Values estimated by a neural network for possibly hypothetical materials:

We ran ML-r²SCAN+rVV10 on non-crystalline Al2O3-doped SnO2 (13.6 mol% Al2O3) (remark: a learned potential made the glass) and found that its mass density is 6.01 g/cm3.
We ran ML-r²SCAN+rVV10 on non-crystalline Al2O3-SiO2-Y2O3 (29.1 mol% SiO2 and 8.5 mol% Y2O3, balance Al2O3) (remark: a learned potential made the glass) and found that its mass density is 3.25 g/cm3.
We ran ML-r2SCAN meta-GGA on a-Ti42Sr33Co25 (remark: a learned potential made the glass) and found that its mass density is 4.00 g/cm3.
When non-crystalline Hf0.73Y0.2La0.07O1.27N0.4 is calculated with ML-r²SCAN+rVV10 (remark: a learned potential made the glass), the mass density is 8.55 g/cm3.
We ran ML-r²SCAN+rVV10 on non-crystalline Si0.72Al0.25Ca0.03O0.83N0.68 (remark: a learned potential made the glass) and found that its mass density is 2.83 g/cm3.
We ran ML-r²SCAN+rVV10 on non-crystalline Te31As30Si27S12 (remark: a learned potential made the glass) and found that its mass density is 4.04 g/cm3.
We ran ML-r²SCAN+rVV10 on non-crystalline TiO2-B2O3-HfO2 (28.2 mol% HfO2 and 17.6 mol% B2O3, balance TiO2) (remark: a learned potential made the glass) and found that its mass density is 4.92 g/cm3.
We ran ML-r2SCAN meta-GGA on a-Co55Fe25Si20 (remark: a learned potential made the glass) and found that its mass density is 7.68 g/cm3.